LuNpFe3Si3Se8 (P63/mmc) by ML-r2SCAN+rVV10 → average electron effective mass 2.22 m0
Hf2Ga3 on 3C-SiC(110) by ML-r2SCAN with HSE06 band edges (remark: this method failed a lab check) → n-type Schottky barrier height 0.56 eV
Li2CaMo6Se8 (P-1) by ML-DFT (r2SCAN) → static relative permittivity 19.2
YOF(0001) (R-3m) deposited on KDyS2(10-14) (R-3m) by ML-r2SCAN+rVV10 (remark: this method failed a lab check) → interfacial work of separation 0.56 J m⁻²
a-GeO2-B2O3-Al2O3 (molar ratio 73.4:19:7.6) by ML-r2SCAN+rVV10 (remark: a learned potential made the glass) → Young's modulus of elasticity 43.9 GPa
Zr2Cr5Fe2Ru3 (Pc) by ML-PBEsol + SOC → bulk resistivity at room temperature 146 μΩ·cm
Al2Ge2O7 (C2/m), (010) surface, from the bulk band edges by ML-hybrid DFT (HSE06) → E_vac − E_VBM 8.91 eV
BiRhS (P213), As(S) by ML-r2SCAN with HSE06 band edges (remark: further charges may be stable) → (0/-1) defect level above the top of the valence band 0.00 eV
Si(111) (Fd-3m)/AgAlS2(101) (I-42d) heterojunction by ML-r2SCAN+rVV10 with HSE06 band edges → band offset VBM(Si) − VBM(AgAlS2) 1.47 eV
Cs4Sb2AgBrF10 (P4mm), (001)-oriented surface by ML-DFT (r2SCAN) → E_surf 0.13 J m⁻²
LaSbTe3 (P21/m), Sb(Te) by ML-DD-RSH-CAM (remark: further charges may be stable) → (0/-1) defect level above the top of the valence band 0.02 eV
C12H9BrN2O2S (P-1) by ML-r2SCAN+rVV10 → average electron effective mass 7.1 m0
CrPt14Sb (P-1) by ML-DFT (r2SCAN) → free-carrier plasma frequency 3.34 eV
TiGa2Cu2PtAu2 (P-6m2) by ML-DFT (r2SCAN) → bulk resistivity at room temperature 33.6 μΩ·cm
Fe2Ni5Zn (P63mc) by ML-DFT (r2SCAN) → free-carrier plasma frequency 5.16 eV
amorphous Zn56Ga33Sn11 oxide by ML-r2SCAN+rVV10 (remark: a learned potential made the glass) → energy of formation ΔEf -1.75 eV atom⁻¹